At the ML-DFT-r2SCAN level, ScTa4CrGaAg (space group I-4) shows a bulk elastic modulus of 153 GPa. At the ML-DFT-r2SCAN level, the tungsten–lutetium anti-site defect pair in Lu6WO12 (space group R-3) (charge: 0) shows a defect formation energy E_form of a closely spaced antisite pair of 1.95 eV. At the ML-DFT-HSE06 level, RbNa5As2 (space group P3m1) shows a predicted band gap of 0.55 eV. According to ML-DFT-r2SCAN, a Pb3Ti electrode on Al2O3, interfacial oxygen 7 nm⁻² (remark: a learned potential made the glass) has a work of separation with slabs frozen at the interface geometry of 2.46 J/m2. At the ML model of a dielectric-dependent hybrid with spin–orbit coupling level, a Sr0.5Pb0.5TiO3/La0.5Bi0.5In0.5Y0.5O3 heterostructure on a (001) Ba0.5Sr0.5HfO3 substrate (remark: this method failed a lab check) shows a valence band lineup (Sr0.5Pb0.5TiO3 measured from La0.5Bi0.5In0.5Y0.5O3) of 0.20 eV. According to ML-r2SCAN+rVV10, Na2Y2Te3Se (space group P-3) (300 K) has a κL (isotopically pure) of 1.81 W/mK. At the ML-r2SCAN with HSE06 band edges level, F on O's site in Al4TiO8 (space group C2/m) (remark: further charges may be stable) shows a (0/+1) donor level above the valence band of 3.29 eV. At the ML-DFT-r2SCAN level, a neutral F monovacancy (V_F) in Ag3SnF8 (space group C222) (F-rich regime) shows an E_f of 2.22 eV. According to ML-r2SCAN and r2SCAN+rVV10, Ca21As7H9C4N14 (space group Pnma) has an εs of 12.3. At the ML-DFT-PBEsol level, the (001) surface of ThAg3Al5 (space group Cmcm) shows an E_vac − EF of 4.10 eV. At the ML-r2SCAN+rVV10 with HSE06 band edges level, an AlB2-type YSi2(11-20) contact to GaGeTe(0001) (remark: this method failed a lab check) shows an n-SBH of 0.04 eV. At the ML-DFT-r2SCAN level, a neutral O monovacancy (V_O) in AgSnGeO5 (space group C2/c) (O-rich regime) shows an E_f of 1.67 eV. At the ML-r2SCAN with hybrid band edges level, the interface between Ca0.6Zr0.4O1.4 and 4H-SiC (remark: a learned potential made the glass; this method failed a lab check) shows an electron barrier height of 0.00 eV. According to ML-DD-r2SCANH with spin-orbit coupling, YMg6Si17N27 (space group R-3m) has a predicted band gap of 3.36 eV. According to ML-DFT-r2SCAN, a neutral O monovacancy (V_O) in MgNi3O7 (space group P-1) (O-rich regime) has an E_f of 1.06 eV. According to ML-r2SCAN+rVV10, the (010) surface of Tb2GeB2O8 (space group Pbcn) (remark: 4f levels left out) has a VBM depth below vacuum of 6.82 eV. At the ML-DFT-r2SCAN level, Ta3Si4 (space group Immm) shows an average linear thermal expansivity at T = 300 K of 7.1 ppm/K. According to ML-DFT-r2SCAN, Tl2GeTeO6 (space group R3) has a r2SCAN electronic dielectric constant of 4.30. At the ML-DFT-r2SCAN level, the (001) face of Co4Sb3As (space group Pmm2) shows an E_vac − EF of 4.66 eV. At the ML-HSE06 with spin–orbit coupling level, AlP/MgS on GaP(001) (remark: this method failed a lab check) shows a conduction band lineup (MgS measured from AlP) of 0.53 eV. At the ML model of a dielectric-dependent hybrid with spin–orbit coupling level, a Sr0.5Pb0.5TiO3/LaSc0.5In0.5O3 heterostructure on a (001) PbTiO3 substrate (remark: this method failed a lab check) shows a conduction band lineup (LaSc0.5In0.5O3 measured from Sr0.5Pb0.5TiO3) of 2.97 eV. At the ML-DFT-r2SCAN level, N on O's site in Cu2O (space group Pn-3m) (remark: further charges may be stable) shows a (-1/0) acceptor level above the valence band of 0.56 eV. According to ML-r2SCAN+rVV10, the (0001) face of NiSn2Te3 (space group P-3m1) has a specific surface energy of 0.32 J/m2. At the ML-r2SCAN with HSE06 band edges level, vanadium substituting for Sn in stannite-type copper magnesium tin sulfide (remark: further charges may be stable) shows a (0/+1) donor level above the valence band of 0.36 eV.